Within ML-HSE06+SOC, Zn0.625Mg0.375S0.6875Te0.3125/Zn0.6875Mg0.3125Se on ZnSe(001) (remark: this method failed a lab check) is found to have an electron barrier from the first layer into the second of -0.1 eV.

Within ML-HSE06+SOC, an InAs/In0.25Al0.75As0.1875Sb0.8125 heterostructure grown on GaSb(001) (remark: this method failed a lab check) is found to have an electron barrier from the first layer into the second of 1.4 eV.

a GaAs/In0.5Al0.5As0.3125P0.6875 heterostructure grown on AlAs0.8125Sb0.1875(001) was studied in ML-HSE06+SOC (remark: this method failed a lab check), where its electron barrier from the first layer into the second equals 0.4 eV.

Within ML-HSE06+SOC, a ZnxCd1−xSe (x = 0.1875)/ZnSe heterostructure grown on InP(110) (remark: this method failed a lab check) is found to have an electron barrier from the first layer into the second of 0.4 eV.

Within ML-HSE06+SOC, a CdS0.0625Se0.625Te0.3125/Al0.625Ga0.375As0.375Sb0.625 heterostructure grown on GaSb(110) (remark: this method failed a lab check) is found to have an electron barrier from the first layer into the second of 0.8 eV.

a Si0.8125Ge0.0625Sn0.125/Ge1−xSnx (x = 0.03125) heterostructure grown on GaAs(110) was studied in ML-HSE06+SOC (remark: this method failed a lab check), where its electron barrier from the first layer into the second equals 0.2 eV.

an In0.5625Ga0.4375As0.125P0.875/AlAs1−xPx (x = 0.625) heterostructure grown on InP(001) was studied in ML-HSE06+SOC (remark: this method failed a lab check), where its electron barrier from the first layer into the second equals 0.0 eV.

an AlxGa1−xSb (x = 0.9375)/GaSb heterostructure grown on In0.125Al0.875As(001) was studied in ML-HSE06+SOC (remark: this method failed a lab check), where its electron barrier from the first layer into the second equals 0.2 eV.

Within ML-HSE06+SOC, an In0.25Al0.3125Ga0.4375N/AlxGa1−xN (x = 0.6875) heterostructure grown on GaN(0001) (remark: this method failed a lab check) is found to have an electron barrier from the first layer into the second of 1.2 eV.

a CdS/InAs1−xPx (x = 0.5625) heterostructure grown on In0.3125Ga0.6875As(110) was studied in ML-HSE06+SOC (remark: this method failed a lab check), where its electron barrier from the first layer into the second equals 0.1 eV.

Within ML-HSE06+SOC, Al0.25Ga0.75N/In0.3125Al0.4375Ga0.25N on GaN(10−10) (remark: this method failed a lab check) is found to have an electron barrier from the first layer into the second of -0.6 eV.

a ZnxMg1−xTe (x = 0.3125)/InAs1−xSbx (x = 0.125) heterostructure grown on Hg0.625Zn0.375Te(001) was studied in ML-HSE06+SOC (remark: this method failed a lab check), where its electron barrier from the first layer into the second equals -1.6 eV.